Estimates for ideal, clean interfaces

ML-estimated r2SCAN+rVV10 gives Pmmn Cu3Al(001) on Immm CsO(011) (remark: this method failed a lab check: work of separation) a W$_{sep}$ of 0.48 J m⁻². ML-estimated r2SCAN+rVV10 gives P6/mmm CoSn(0001) on P63/mmc MoTe2(0001) (remark: this method failed a lab check: work of separation) a W$_{sep}$ of 1.19 J m⁻². ML-estimated r2SCAN+rVV10 gives Fm-3m Au(100) on C2/m TaAs2(20-1) a W$_{sep}$ of 2.04 J m⁻². ML-estimated r2SCAN+rVV10 predicts that NiAl(110) on Si-ended Mo5Si3(110) (W5Si3 structure) (remark: this method has passed no lab check, and failed one on pairs that react) has a W$_{sep}$ of 2.85 J m⁻². ML-estimated r2SCAN+rVV10 gives Cu (111)/ZrSiSe (001) a W$_{sep}$ of 1.04 J m⁻². ML-estimated r2SCAN+rVV10 predicts that P-6m2 MoP(0001) on Fm-3m BaF2(111) (remark: this method failed a lab check: work of separation) has a W$_{sep}$ of 0.82 J m⁻². ML-estimated r2SCAN+rVV10 gives Fm-3m Ag(111) on Fd-3m Gd2Sn2O7(110) (remark: this method failed a lab check: work of separation) a W$_{sep}$ of 0.72 J m⁻². ML-estimated r2SCAN+rVV10 predicts that MgB$_2$ (0001)/WS$_2$ (0001) (remark: this method failed a lab check: work of separation) has a W$_{sep}$ of 0.81 J m⁻². ML-estimated r2SCAN+rVV10 gives Cmcm NiB(010) on P-421c Pd4Se(110) a W$_{sep}$ of 3.49 J m⁻². ML-estimated r2SCAN+rVV10 predicts that Ba$_2$PbO$_4$ (001)/AlInAs$_2$ (001) [zincblende (100)] has a W$_{sep}$ of 1.11 J m⁻². ML-estimated r2SCAN+rVV10 predicts that TaIr$_3$ (100)/W$_2$B (001) has a W$_{sep}$ of 7.26 J m⁻². ML-estimated r2SCAN+rVV10 gives Co$_2$FeAl (110)/InP (110) (remark: this method failed a lab check: work of separation) a W$_{sep}$ of 2.46 J m⁻². ML-estimated r2SCAN+rVV10 gives V (110)/Sb$_2$TeSe$_2$ (0001) (remark: this method failed a lab check: work of separation) a W$_{sep}$ of 2.28 J m⁻². ML-estimated r2SCAN+rVV10 gives Cmcm YGe(001) on Fm-3m ErAs(100) a W$_{sep}$ of 1.25 J m⁻². ML-estimated r2SCAN+rVV10 gives Fd-3m YIr2(110) on P4mm PbTiO3(100) (remark: this method failed a lab check: work of separation) a W$_{sep}$ of 2.18 J m⁻². ML-estimated r2SCAN+rVV10 gives WSi$_2$ (001)/La$_2$SiO$_5$ (010) (remark: this method failed a lab check: work of separation) a W$_{sep}$ of 1.27 J m⁻². ML-estimated r2SCAN+rVV10 gives Fm-3m Ni(111) on Pm-3m SrTiO3(100) (remark: this method failed a lab check: work of separation) a W$_{sep}$ of 1.51 J m⁻². ML-estimated r2SCAN+rVV10 predicts that P63/mcm Nb5N6(0001) on P63/mmc Zr3Al3C5(0001) has a W$_{sep}$ of 2.43 J m⁻². ML-estimated r2SCAN+rVV10 gives TaTe$_4$ (100)/ZrH$_2$ (101) a W$_{sep}$ of 0.95 J m⁻². ML-estimated r2SCAN+rVV10 gives Y$_3$Ge$_5$ (001)/Ag$_2$ZnSiO$_4$ (010) (remark: this method failed a lab check: work of separation) a W$_{sep}$ of 1.45 J m⁻². ML-estimated r2SCAN+rVV10 gives AgLaOS (001)/InGaO$_3$ (11-20) a W$_{sep}$ of 1.28 J m⁻². ML-estimated r2SCAN+rVV10 gives Cu (110)/ZnTiO$_3$ (10-14) (remark: this method failed a lab check: work of separation) a W$_{sep}$ of 1.25 J m⁻². ML-estimated r2SCAN+rVV10 predicts that Zr$_3$Si (100)/YIr$_2$ (100) has a W$_{sep}$ of 4.45 J m⁻². ML-estimated r2SCAN+rVV10 gives Cu$_{15}$Si$_4$ (110)/YPtSb (110) (remark: this method failed a lab check: work of separation) a W$_{sep}$ of 2.39 J m⁻².